Estimated by a model fitted to DFT

Li₂Te(110) (Fm-3m)/CaCrO₄(100) (I4₁/amd) interface by ML-r2SCAN+rVV10 => work of interfacial separation 0.68 J m⁻²
I4/mcm W5Si3(110) on P4/nmm LaOF(100) by ML-r2SCAN+rVV10 (remark: this method failed a lab check: work of separation) => work of interfacial separation 1.57 J m⁻²
LaVO₄(011) (P2₁/c)/Ca₂SnO₄(111) (Pbam) interface by ML-r2SCAN+rVV10 => work of interfacial separation 1.18 J m⁻²
Rb₂S(111) (Fm-3m)/Ga₄GeO₈(201) (C2/m) interface by ML-r2SCAN+rVV10 => work of interfacial separation 0.54 J m⁻²
NbB(111) (Cmcm)/YCu₅(10-10) (P6/mmm) interface by ML-r2SCAN+rVV10 => work of interfacial separation 3.22 J m⁻²
NbB₂(11-20) (P6/mmm)/NdGaO₃(110) (Pnma) interface by ML-r2SCAN+rVV10 (remark: this method failed a lab check: work of separation) => work of interfacial separation 1.83 J m⁻²
TaSi₂(0001) (P6₄22)/WSe₂(0001) (P6₃/mmc) interface by ML-r2SCAN+rVV10 (remark: this method failed a lab check: work of separation) => work of interfacial separation 0.62 J m⁻²
P6/mmm YGa2(11-20) on Pm-3m RuAl(100) by ML-r2SCAN+rVV10 => work of interfacial separation 4.68 J m⁻²